{"formula": "PdBi₂ contact to 1L-WSi₂N₄", "xc": "ML-r²SCAN+rVV10", "unrelaxed work of separation [J/m²]": 0.3}
{"formula": "amorphous As oxynitride with 20% N", "xc": "an ML model of a learned potential", "density [g/cm³]": 3.9}
{"formula": "Cd3TeS2", "sg": "Fdd2", "case": "Na on Cd's site, in the growth that favours it most", "xc": "ML-r²SCAN+rVV10 with HSE06 band edges", "remark": "further charges may be stable", "formation energy with Fermi level in mid gap [eV]": 0.7}
{"formula": "MgCr2O(VO4)2", "sg": "Pnma", "xc": "ML-r²SCAN+U", "hole mass [m_e]": 9}
{"formula": "crystalline W₃Ir/amorphous HfSiO₄ stack", "xc": "ML-r2SCAN", "remark": "a learned potential made the glass; this method failed a lab check", "effective work function [eV]": 4.6}
{"formula": "Ta3V on amorphous HfO2 with 2 O/nm² between them", "xc": "ML-r2SCAN", "remark": "a learned potential made the glass; this method failed a lab check", "effective work function [eV]": 3.8}
{"formula": "C₅H₄O₃N₂S₂", "sg": "P2", "xc": "ML-r2SCAN", "electronic permittivity by r2SCAN": 3.2}
{"formula": "lanthanum vanadate (LaVO₄)", "sg": "P2₁/c", "case": "point defect Ti_{V}, at the chemical potential limit most favorable to the defect", "xc": "ML-r²SCAN with HSE06 band edges", "remark": "further charges may be stable", "formation energy with Fermi level in mid gap [eV]": 0.8}
{"formula": "amorphous Si₀.₈₃Sc₀.₁₇O₀.₅₂₂N₀.₉₂₈", "xc": "ML-r²SCAN with HSE06's shift", "remark": "a learned potential made the glass; this method failed a lab check", "predicted Tauc gap [eV]": 4.3}
{"formula": "Y₈AuGe₅", "sg": "I4̄", "xc": "ML-r2SCAN", "predicted band gap [eV]": 0.0}
{"formula": "Mn₂Rh₅Au₅(313̄) surface", "sg": "C2/m", "xc": "an ML model of the study of adsorption in HSE06+D4 (starting from r²SCAN+rVV10's structures)", "adsorption energy of H by HSE06+D4 [eV]": -0.7}
{"formula": "Pd in Mo at 650 K", "xc": "ML-r2SCAN", "free energy of segregation to grain boundaries [eV]": -1.2}